Calculated results with some random noise added

Task: estimate the approximate HSE06 hybrid DFT result for Si incorporated on the Hf sublattice adjacent to interstitial O in monoclinic hafnium(IV) oxide (P2₁/c) (remark: some electrons of Si_Hf–O_i(-4) may be the host's own; Si_Hf–O_i(-4) may not be converged; some electrons of Si_Hf(-2) may be the host's own).
Answer: binding energy Eb (EF at the CBM, isolated defects minus complex) 0.12 eV

Q: What does approximate HSE06 hybrid DFT give for Sn incorporated on the Ga sublattice adjacent to interstitial N in wurtzite gallium mononitride (P6₃mc)?
A: The binding energy Eb (Sn_Ga¹⁺ + Nᵢ⁰ ⇌ (Sn_Ga-Nᵢ)¹⁺, isolated defects minus complex) is -0.18 eV.

Task: estimate the approximate HSE06 hybrid DFT result for F incorporated on the C sublattice adjacent to N incorporated on the C sublattice in 4H-carborundum.
Answer: binding energy Eb (EF at midgap, isolated defects minus complex) -0.25 eV